According to ML-r2SCAN+rVV10, ammonium azide ((NH4)(N3)) (Pmna, No. 53) has a hole effective mass of 2.99 m₀.

According to ML-r2SCAN+rVV10, AgO8Re2 (P-1, No. 2) has a hole effective mass of 6.7 m₀.

At the ML-r²SCAN level, La3NOS2 (C2/m, No. 12) shows a hole effective mass of 2.79 m₀.

According to ML-r²SCAN, zinc diphosphide (ZnP2) (P43212, No. 96) has a hole effective mass of 0.80 m₀.